Predictions of a model fitted to DFT for possibly hypothetical materials (not first-principles results)

[ML-r²SCAN] Cu2V6Ta [C2/m, no. 12]: universal anisotropy index A^U = 0.47
[ML-r²SCAN] Ac4Si2AsO8Br [P2_1/m, no. 11]: predicted smallest direct band-gap energy Eg,dir = 2.91 eV
[ML-r²SCAN] Pd3PtZn3 [Cmmm]: ε2^inter(1.5 eV) = 19.7
[ML-r²SCAN] AuCo8 [I4/mmm, no. 139]: B/G ratio = 2.24
[ML-r²SCAN] Ca21Na9N2O4 [Pmm2, no. 25]: elastic modulus c11 = 40 GPa
[ML-r²SCAN] Sn2LaCa3 [Pmc2_1, no. 26]: bandwidth of hyperbolic dispersion = 0.000 eV
[ML-HSE06] C28H20Zr2O4 [R3, no. 146]: predicted SOC-corrected band gap = 3.82 eV
[ML-r²SCAN] NiRhHf4 [P4/mmm, no. 123]: product of resistivity and electron mean free path along the most favourable axis = 10.3 ×10⁻¹⁶ Ω m²
[ML-r²SCAN+rVV10] In2Sr3N2 [P2_1/m, no. 11]: reflectance at the local minimum of the reflection spectrum = 31.3 %
[ML-r²SCAN+rVV10 shifted to the HSE06 gap] CeAgH2Cl8 [P-1, no. 2]: predicted absorption onset relative to the band gap = 0.059 eV
[ML-r²SCAN] Ce2MgSe2F4 [I4/mmm, no. 139]: effective electron mass in the c direction = 5.8 m_0
[ML-r²SCAN+U] FeAsO3 [R-3c, no. 167]: predicted hydrostatic deformation potential of the gap (dE_g/dlnV) = -0.29 eV